Q: What does ML-r²SCAN+rVV10 give for orthorhombic Ba2LaRh in Immm, orthorhombic?
A: The small-sphere absorption in water over the 700–1350 nm range is 8.39 μm²/μm³.

Q: What does ML-r²SCAN give for cubic TiNiIrGa in F-43m, cubic?
A: The small-sphere absorption in water over the 700–1350 nm range is 4.17 μm²/μm³.